ML estimates (not calculations):

[ML-r2SCAN meta-GGA] Ba3O2(O2) (I4mm, No. 107), (100) surface plane: VBM depth below vacuum = 3.01 eV
[ML-r²SCAN+rVV10] (10-10)-oriented CaBe4SnO7 surface (P6_3mc, No. 186): VBM depth below vacuum = 5.79 eV
[ML-r²SCAN+rVV10] (100)-oriented Ga2SeS2 surface (I4_1md, No. 109): VBM depth below vacuum = 5.94 eV
[ML-r²SCAN+U+rVV10] Mg2Cr2VO2(PO4)3 (P1), (2-10) surface: VBM depth below vacuum = 5.74 eV
[ML-r²SCAN+U] (10-17)-oriented HgNi3XeO8 surface (R-3m, No. 166): VBM depth below vacuum = 5.98 eV
[ML-r2SCAN meta-GGA] (110)-oriented ordered Mg0.5Zn0.5CN2 surface (I2_12_12_1, No. 24): VBM depth below vacuum = 6.11 eV
[ML-r2SCAN meta-GGA] (100)-oriented BiSbO4(OH)2 surface (P1, No. 1): VBM depth below vacuum = 7.40 eV
[ML-r2SCAN meta-GGA] (110)-oriented CaCrRhS4 surface (Imma, No. 74): VBM depth below vacuum = 4.83 eV
[ML-r²SCAN+rVV10] (001)-oriented indium sulfide surface (P-1, No. 2): VBM depth below vacuum = 6.56 eV
[ML-r2SCAN meta-GGA] ScS(SH) (Pnma, No. 62), (100) surface plane: VBM depth below vacuum = 6.47 eV
[ML-r²SCAN+U+rVV10] Al19CrO30 (P1), (11-1) surface: VBM depth below vacuum = 6.22 eV
[ML-r2SCAN meta-GGA] (10-11)-oriented NaSbSe2 surface (R-3m, No. 166): VBM depth below vacuum = 4.35 eV
[ML-r2SCAN meta-GGA] (11-23)-oriented Ba4ZrI2O12 surface (R-3m, No. 166): VBM depth below vacuum = 4.42 eV
[ML-r2SCAN meta-GGA] (11-20)-oriented ScInTe3 surface (R3m, No. 160): VBM depth below vacuum = 5.25 eV
[ML-r2SCAN meta-GGA] (11-20)-oriented Mg7Be16N15 surface (P-31m, No. 162): VBM depth below vacuum = 3.42 eV
[ML-r²SCAN+rVV10] (11-20)-oriented tristrontium tungstate surface (R-3, No. 148): VBM depth below vacuum = 4.35 eV
[ML-r2SCAN meta-GGA] (100)-oriented calcium gallate surface (Cmce, No. 64): VBM depth below vacuum = 6.08 eV
[ML-r2SCAN meta-GGA] (100)-oriented lanthanum orthoantimonate surface (I4_1md, No. 109): VBM depth below vacuum = 6.54 eV
[ML-r2SCAN meta-GGA] (101)-oriented BaB4Au2S9 surface (P2_1, No. 4): VBM depth below vacuum = 5.51 eV
[ML-r2SCAN meta-GGA] (10-14)-oriented Na2P4S11 surface (R-3c, No. 167): VBM depth below vacuum = 6.13 eV
[ML-r2SCAN meta-GGA] (010)-oriented alpha-sodium disilicate surface: VBM depth below vacuum = 5.56 eV
[ML-r2SCAN meta-GGA] (110)-oriented CuCrZrS4 surface (Imma, No. 74): VBM depth below vacuum = 5.45 eV
[ML-r2SCAN meta-GGA] (101)-oriented lithium orthoniobate surface (I4/mmm, No. 139): VBM depth below vacuum = 5.82 eV
[ML-r²SCAN+rVV10] Cs8AsSe2Br4Cl5 (P-1), (010) surface: VBM depth below vacuum = 4.60 eV